Estimated by a model fitted to DFT

* theta-Al2O3, substitutional As impurity at the O site next to a substitutional Sc impurity at the Al site (As_O–Sc_Al): ML-HSE06 binding energy (positive if they attract) (As_O(+3) + Sc_Al(0) → As_O–Sc_Al(+3)) 0.48 eV
* diamond-cubic Ge (space group Fd-3m), B on Ge's site next to Pt on Ge's site: ML-estimated HSE06 (remark: shallow levels aren't counted) transition level above valence band (0/-1) 0.29 eV
* monoclinic ZrO2 (space group #14), substitutional W impurity at the Zr site next to a substitutional Y impurity at the Zr site (W_Zr–Y_Zr): ML-predicted HSE06 binding energy (positive if they attract) (W_Zr(0) + Y_Zr(-1) → W_Zr–Y_Zr(-1)) 0.11 eV
* HfZrO4 (space group #7), substitutional Be impurity at the Zr site next to Be at an interstitial site (Be_Zr–Be_i), an ordered alloy: ML-predicted HSE06 binding energy (positive if they attract) (Be_Zr(-2) + Be_i(+2) → Be_Zr–Be_i(0)) 2.18 eV
* monoclinic HfO2 (space group #14), substitutional As impurity at the Hf site next to a substitutional In impurity at the Hf site (As_Hf–In_Hf): ML-HSE06 binding energy (positive if they attract) (As_Hf(+1) + In_Hf(0) → As_Hf–In_Hf(+1)) 0.36 eV
* cubic In2O3, substitutional Al impurity at the In site next to a substitutional S impurity at the O site (Al_In–S_O): estimated HSE06 (remark: shallow levels aren't counted) transition level below conduction band (+6/+4) 1.91 eV
* 4H-SiC, Cu at an interstitial site next to N at an interstitial site (Cu_i–N_i): ML-HSE06 (remark: shallow levels aren't counted) transition level above valence band (+1/0) 1.13 eV
* cubic Sc2O3 (space group Ia-3), Sr on Sc's site next to interstitial Cu: ML-estimated HSE06 binding energy (positive if they attract) (Fermi level at the conduction band's bottom) 0.03 eV
* Si, Mn at an interstitial site next to Mn at an interstitial site (Mn_i–Mn_i): ML-predicted HSE06 binding energy (positive if they attract) (Mn_i(+1) + Mn_i(+1) → Mn_i–Mn_i(+2)) 0.77 eV
* CdTe, substitutional Br impurity at the Te site next to a substitutional Zn impurity at the Cd site (Br_Te–Zn_Cd): ML-HSE06 binding energy (positive if they attract) (between neutral defects) 0.08 eV
* C (space group Fd-3m), Bi on C's site next to S on C's site: estimated HSE06 binding energy (positive if they attract) (Bi_C(0) + S_C(0) → Bi_C–S_C(0)) 2.62 eV
* wurtzite GaN (space group P63mc), interstitial Ga next to interstitial vanadium (V, which isn't a vacancy): ML-predicted HSE06 binding energy (positive if they attract) (Ga_i(+1) + vanadium_i(0) + e⁻ → Ga_i–vanadium_i(0)) 1.84 eV